Machine-learning estimates, not calculations

Formula  Theory  Remark  Result
Ti2GaN (10-10) on a CuTe (001) substrate  ML-estimated r2SCAN+rVV10  -  work per unit area to separate the interface into two free surfaces 0.78 J m⁻²
I41/amd Sn(101) on Pm-3m TiRe(100)  ML-estimated r2SCAN+rVV10  -  work per unit area to separate the interface into two free surfaces 3.97 J m⁻²
Gd2BiO2 (001) on an AgAlSe2 (101) substrate  ML-estimated r2SCAN+rVV10  this method failed a lab check: work of separation  work per unit area to separate the interface into two free surfaces 1.91 J m⁻²
Pm-3m Sc3InN(110) on P-3m1 MgI2(0001)  ML-estimated r2SCAN+rVV10  this method failed a lab check: work of separation  work per unit area to separate the interface into two free surfaces 0.5 J m⁻²
W-terminated W2B (001) with a Co (0001) overlayer  ML-estimated r2SCAN+rVV10  this method has passed no lab check, and failed one on pairs that react  reversible work per unit area to separate the interface into two free surfaces 5.61 J m⁻²
Cmcm ScSi(010) on P4/mmm CoPt(101)  ML-estimated r2SCAN+rVV10  -  work per unit area to separate the interface into two free surfaces 3.04 J m⁻²
R-3m PtCoO2(0001) on R32 Ni3Se2(01-12)  ML-estimated r2SCAN+rVV10  -  work per unit area to separate the interface into two free surfaces 3 J m⁻²
TaB2 (0001) on a TiB2 (10-11) substrate  ML-estimated r2SCAN+rVV10  -  work per unit area to separate the interface into two free surfaces 4.96 J m⁻²
Li (111) on a RuGa2 (001) substrate  ML-estimated r2SCAN+rVV10  this method failed a lab check: work of separation  work per unit area to separate the interface into two free surfaces 2.13 J m⁻²
LaBi (100) on a Ba3SnO (100) substrate  ML-estimated r2SCAN+rVV10  -  work per unit area to separate the interface into two free surfaces 0.93 J m⁻²
P4/mmm FePd(001) on I4/mcm Cr5B3(101)  ML-estimated r2SCAN+rVV10  -  work per unit area to separate the interface into two free surfaces 5.88 J m⁻²
Ti3Al (10-10) on a WC (10-11) substrate  ML-estimated r2SCAN+rVV10  -  work per unit area to separate the interface into two free surfaces 4.92 J m⁻²
MgAu (111) on a hexagonal ZnS (0001)B substrate  ML-estimated r2SCAN+rVV10  this method failed a lab check: work of separation  work per unit area to separate the interface into two free surfaces 1.36 J m⁻²
Sr2TiO4 (001) with a CuPd (110) overlayer  ML-estimated r2SCAN+rVV10  this method failed a lab check: a work of adhesion's change between two substrates  reversible work per unit area to separate the interface into two free surfaces 1.07 J m⁻²
C2/m NbAs2(001) on I4/mmm TiAl3(112)  ML-estimated r2SCAN+rVV10  -  work per unit area to separate the interface into two free surfaces 3 J m⁻²
Cmcm CaSO4(010) on F-43m LiZnN(100)  ML-estimated r2SCAN+rVV10  -  work per unit area to separate the interface into two free surfaces 0.47 J m⁻²
Cmcm ZrTe5(010) on Fm-3m LiF(100)  ML-estimated r2SCAN+rVV10  this method failed a lab check: work of separation  work per unit area to separate the interface into two free surfaces 0.16 J m⁻²
MoSi2 (110) on a SrTiO3 (100) substrate  ML-estimated r2SCAN+rVV10  this method failed a lab check: work of separation  work per unit area to separate the interface into two free surfaces 1.36 J m⁻²
Re (0001) on a VH2 (111) substrate  ML-estimated r2SCAN+rVV10  -  work per unit area to separate the interface into two free surfaces 4.19 J m⁻²
Cr2AlC (0001) on a rhombohedral Al2O3 (0001) substrate  ML-estimated r2SCAN+rVV10  this method failed a lab check: work of separation  work per unit area to separate the interface into two free surfaces 2.34 J m⁻²
V(110) on Si-ended Mo3Si(110) (A15 structure)  ML-estimated r2SCAN+rVV10  this method has passed no lab check, and failed one on pairs that react  reversible work per unit area to separate the interface into two free surfaces 4.77 J m⁻²
BaI2 (101) on a ScTaO4 (010) substrate  ML-estimated r2SCAN+rVV10  -  work per unit area to separate the interface into two free surfaces 0.63 J m⁻²
ThRh3 (110) on a LaInO3 (001) substrate  ML-estimated r2SCAN+rVV10  this method failed a lab check: work of separation  work per unit area to separate the interface into two free surfaces 2.59 J m⁻²
IrO2 (100) with a Pb (001) overlayer  ML-estimated r2SCAN+rVV10  this method has passed no lab check, and failed one on pairs that react  reversible work per unit area to separate the interface into two free surfaces 1.73 J m⁻²
Zr2Si (211) on a Ni3S2 (10-11) substrate  ML-estimated r2SCAN+rVV10  -  work per unit area to separate the interface into two free surfaces 2.71 J m⁻²
Fm-3m Cu(111) on I-42d CuGaS2(110)  ML-estimated r2SCAN+rVV10  this method failed a lab check: work of separation  work per unit area to separate the interface into two free surfaces 1.38 J m⁻²
CaCO3 (10−14) with a Hf (0001) overlayer  ML-estimated r2SCAN+rVV10  this method failed a lab check: a work of adhesion's change between two substrates  reversible work per unit area to separate the interface into two free surfaces 1.03 J m⁻²
HfSi (210) on a Co2Si (100) substrate  ML-estimated r2SCAN+rVV10  -  work per unit area to separate the interface into two free surfaces 4.12 J m⁻²
Sn (101) on a TaO2 (110) substrate  ML-estimated r2SCAN+rVV10  -  work per unit area to separate the interface into two free surfaces 1.06 J m⁻²
Zr (0001) on a V (111) substrate  ML-estimated r2SCAN+rVV10  -  work per unit area to separate the interface into two free surfaces 4.07 J m⁻²
Pm-3m Sc3InN(110) on Pca21 ZrO2(110)  ML-estimated r2SCAN+rVV10  this method failed a lab check: work of separation  work per unit area to separate the interface into two free surfaces 2.38 J m⁻²
Hf3AlN (001) on a NbP (101) substrate  ML-estimated r2SCAN+rVV10  -  work per unit area to separate the interface into two free surfaces 4.71 J m⁻²